In6Al4O15 (Imm2) / ML-r2SCAN meta-GGA / estimated E_gap: 2.12 eV
Rb2Np2S5 (Cmce) / ML-r2SCAN+rVV10 / estimated E_gap: 0.58 eV
In2BiP (P4/mmm) / ML-r2SCAN+rVV10 / estimated E_gap: 0.00 eV
Fe2Al2Se5 (Cm) / ML-r2SCAN+U+rVV10 / estimated E_gap: 0.99 eV
CeNiBi (F-43m) / ML-r2SCAN meta-GGA / estimated E_gap: 0.28 eV
AgVB2O6 (Cmc21) / ML-r2SCAN meta-GGA / estimated E_gap: 1.62 eV
TiIrGa (C2/m) / ML-r2SCAN meta-GGA / estimated E_gap: 0.00 eV
Ti5MnRh6 (Immm) / ML-r2SCAN meta-GGA / estimated E_gap: 0.00 eV